Formula; Space group; System; Method; Remark; Result
Cu₂ZnBTe₃At(010) surface; Pmn2₁; -; ML-r2SCAN; -; ionization potential 4.7 eV
Ra₂TiAl₂NiPb₂O₁₂; P3̄m1; -; ML-r2SCAN; -; energy of formation -2.4 eV per atom
NaRu(WO4)2; C2/m; (001) surface; ML-r2SCAN; -; ionization potential 3.7 eV
Sr₃AlRhO₆; P4/mmm; -; ML-r2SCAN+U; -; shear modulus 74 GPa
PbZrO3/KTaO3 on SrHf0.75Sn0.25O3(001); -; -; an ML model of a dielectric-dependent hybrid + spin-orbit coupling; this method failed a lab check; electron barrier from the first layer into the second -0.6 eV
Sm2Ti2O5Se2; I4/mmm; Ti on Sm's site; ML-HSE06; "further charges may be stable; 4f levels left out"; transition level above valence band (+1/0) 1.1 eV
Si₅O(PO₄)₆; R3̄; Si-site Mn (Mn_Si); ML-HSE06; further charges may be stable; transition level above valence band (0/-1) 2.0 eV
bismuth oxychloride monolayer on a tantalum disulfide electrode; -; -; ML-r2SCAN+rVV10; -; unrelaxed work of separation 0.2 J/m²
yttrium oxide (110) (Ia3̄) contacted by rhodium(110) (Fm3̄m); -; -; ML-r2SCAN+rVV10 with HSE06 band edges; this method failed a lab check; electron barrier 2.2 eV
Fr₂KFeF₆(111) surface; Fm3̄m; from the bulk band edges; ML-HSE06; -; ionization potential 6.3 eV
GeO₂–SnO₂–WO₃ glass (47 mol% GeO₂, 41 mol% SnO₂, 12 mol% WO₃); -; -; ML-r2SCAN+rVV10; a learned potential made the glass; density 5.3 g/cm³
GdVCu₂GeO₈; C2; -; ML-HSE06; -; electronic permittivity 4.1
MnRhSnTe; P2₁/m; -; ML-r2SCAN; -; energy of formation -0.4 eV per atom
Ba₂CsO₄; I4/mmm; -; ML-r2SCAN; without LO-TO splitting; top optical phonon 833 cm⁻¹
amorphous Sn43Ti33Ge24 oxide; -; -; ML-r2SCAN+rVV10; a learned potential made the glass; Young's modulus 107 GPa
RbZnAs; P63/mmc; -; ML-r2SCAN; -; electronic permittivity by r2SCAN 8
junction between potassium niobate and K₀.₅Ag₀.₅Ta₀.₅Sb₀.₅O₃ on a (001) PbZr₀.₇₅Ti₀.₂₅O₃ substrate; -; -; an ML model of a dielectric-dependent hybrid + spin-orbit coupling; this method failed a lab check; hole barrier from the first layer into the second 0.3 eV
ordered Sr₀.₅Ca₀.₅Sn(001) surface; Cmcm; -; ML-r2SCAN; -; work function 3.5 eV
ordered Cs₀.₅K₀.₅YbP; P4mm; -; ML-r2SCAN+rVV10; -; energy of formation -1.0 eV per atom
CaFeGa; Cmmm; -; ML-PBEsol; -; resistivity at 300 K 55 μΩ cm
Sc8AgPd3Au; P63/mcm; -; ML-r2SCAN; -; plasma frequency 1.9 eV
SrSc₆O₈(111) surface; Fm3̄m; -; an ML model of the study of adsorption in HSE06 (starting from r2SCAN+rVV10's structures); -; adsorption energy of S by HSE06 -3.1 eV
AlHf; R3m; -; ML-HSE06; -; energy of formation -0.4 eV per atom
Ba2GeO4; Pna21; Ge and Ba on each other's sites, charge: 0; ML-r2SCAN; -; energy to exchange two nearby atoms 6.0 eV